# Estimates from a network trained on simulations for real and hypothetical materials

With ML-r²SCAN, we obtain for amorphous SiO₂-Nb₂O₅-Bi₂O₃ (20.8 mol% Nb₂O₅ and 18.1 mol% Bi₂O₃, balance SiO₂) (remark: a learned potential made the glass) a static dielectric constant of 12.8.

With ML-r²SCAN, we obtain for La4PbOSe6 (P1) (at 300 K) an isotopically pure lattice thermal conductivity of 0.70 W/(m K).

With ML-r2SCAN+rVV10 with HSE06 band edges, we obtain for Re (0001) deposited on zircon-structured ScPO₄ (100) an electron barrier of 2.19 eV.

Calculations on Sc2FeSi (P21/m) with ML-r²SCAN yield a plasma frequency of 1.77 eV.

With ML-r2SCAN+rVV10 with HSE06 band edges, we obtain for monolayer InSe on TiC(100) (remark: this method failed a lab check) an electron barrier of 0.49 eV.

Calculations on a rhombohedral Ni₃S₂ (101̄1)/tetragonal W₅Si₃ (101) junction with ML-r2SCAN+rVV10 (remark: this method failed a lab check) yield a work of separation of 2.87 J/m².

Calculations on TlSmW₂O₈ (C2/c, monoclinic) with ML-r²SCAN yield a mean linear thermal expansion at 300 K of 9.1 ppm/K.

Calculations on Y₃InTe₆ (I4₁/amd, tetragonal) with ML-r²SCAN yield a predicted band gap of 0.55 eV.